# Approximate values from a learned model for known or invented materials

ML-DFT-r2SCAN predicts that the NaPd5Si2(001) surface in #139 has a γ_surf of 0.87 J m-2.

an ML model of the study of a defect (r2SCAN, against HSE06's band edges, with one trapped carrier's self-interaction removed) predicts that substitutional bromine on the selenium site in ordered BeTe0.75Se0.25 in #115 (remark: further charges may be stable) has a defect formation energy E_f (EF at midgap, most favorable chemical potentials) of 1.00 eV.

ML-DFT-HSE06 predicts that Cu3Mg5MnO9 in #2 has a predicted bandgap energy of 1.98 eV.

ML-DFT-r2SCAN gives the (11-20) facet of SiC (carborundum) in #160 a γ_surf of 3.09 J m-2.

ML-r2SCAN with hybrid band edges predicts that amorphous Nd1O0.91N0.39 on GaN (remark: a learned potential made the glass; this method failed a lab check; 4f levels left out) has an electron injection barrier of 0.47 eV.

ML-r2SCAN+rVV10 with HSE06 band edges predicts that the niobium disulfide/single-layer tungsten diselenide contact (remark: this method failed a lab check) has an n-type Schottky barrier of 1.92 eV.

ML-r2SCAN+U predicts that Ca3LaTl2O9 in #164 has a bulk modulus K of 108 GPa.

an ML model of a learned potential gives amorphous SiYLaON (18.1 at.% Si, 16.5 at.% Y, 3.8 at.% La, 51.1 at.% O and 10.5 at.% N) a density ρ of 4.26 g/cm3.

ML-r2SCAN+rVV10 gives Cu(111) on TeO2(100) (paratellurite structure) (remark: this method failed a lab check) an ideal work of separation (W_sep) of 0.59 J m-2.

ML-DFT-r2SCAN predicts that the CdB4O7(110) surface in #31 has a valence band maximum below the vacuum level of 6.94 eV.

ML-r2SCAN+rVV10 with HSE06 band edges predicts that I4/mmm MoSi2(110) on P21/c Ca3WO6(010) (remark: this method failed a lab check) has an n-type Schottky barrier of 0.62 eV.

ML-r2SCAN+rVV10 predicts that Li2BaGeTeS3 in #8 has a predicted bandgap energy of 1.64 eV.

ML-r2SCAN+rVV10 predicts that Ca3Y2Sb4 in #9 (temperature: 300 K) has a lattice thermal conductivity κ_pure of isotopically pure material of 1.59 W/m·K.

ML-DFT-r2SCAN predicts that Tm3Te4Ge4 in #71 has a shear modulus of 35.3 GPa.

ML-DFT-r2SCAN gives ScCoIr2B in P4/mmm a predicted bandgap energy of 0.00 eV.

ML-r2SCAN+rVV10 predicts that amorphous Te-Ag (44 at.% Ag, balance Te) (remark: a learned potential made the glass) has a density ρ of 7.35 g/cm3.

ML-r2SCAN+rVV10 with HSE06 band edges predicts that a trigonal SrMg2Sb2(0001)/cubic MgSe2(110) heterostructure has a VBO (SrMg2Sb2 − MgSe2) of 1.11 eV.

ML-DFT-r2SCAN predicts that the Ca3MgV2O9(10-12) surface in #164 has a valence band maximum below the vacuum level of 6.39 eV.

ML-DFT-HSE06 gives Ca3In2O5HF in #107 a predicted bandgap energy of 2.72 eV.

ML-r2SCAN with hybrid band edges gives amorphous Ta2O5 on Ge (remark: a learned potential made the glass; this method failed a lab check) an electron injection barrier of 1.59 eV.

ML-r2SCAN+rVV10 with HSE06 band edges predicts that a cubic zinc telluride (110)/tetragonal bismuth oxyfluoride (001) heterostructure has a VBO (ZnTe − BiOF) of 3.03 eV.

ML-DFT-r2SCAN gives the (010) surface of LaLuO3 in Cm (from the bulk band edges) a valence band maximum below the vacuum level of 4.27 eV.

ML-DFT-r2SCAN gives a crystalline Nb3Cr gate on a-ZrO2 (remark: a learned potential made the glass; this method failed a lab check) an effective work function of the metal on the dielectric of 3.67 eV.

ML-r2SCAN+rVV10 gives Ba6Th3Bi4Te14 in #12 a shear modulus of 17.0 GPa.

ML-r2SCAN+rVV10 with HSE06 band edges gives cubic tantalum(100) on top of hexagonal tungsten disulfide (0001) (remark: this method failed a lab check) an n-type Schottky barrier of 0.67 eV.

ML-DFT-r2SCAN gives YSb on SiGe(001) an energy per unit interface area of 0.83 J m-2.

ML-DFT-PBEsol gives Au3Mg2P in #213 a shear modulus of 26.1 GPa.

an ML model of the study of adsorption in HSE06+D4 (starting from r2SCAN's structures) predicts that the TiV2MoO10(11-1) surface in #4 has an OH adsorption energy (HSE06+D4) of 1.77 eV.

ML-DFT-r2SCAN gives the CaIrGeSi2(100) surface in #107 a γ_surf of 1.13 J m-2.

ML-r2SCAN with hybrid band edges gives amorphous Ta0.9La0.1O1.75N0.44 on GaN (remark: a learned potential made the glass; this method failed a lab check) an electron injection barrier of 0.88 eV.

an ML model of a calculation of effective masses (r2SCAN on HSE06's structure, without spin-orbit coupling) predicts that ordered ZnTe0.2S0.8 in #119 has a ⟨mh*⟩ of 0.61 m0.

ML-r2SCAN with HSE06 band edges gives Y5Si3 on ZnS(110) (remark: this method failed a lab check) an n-type Schottky barrier of 0.84 eV.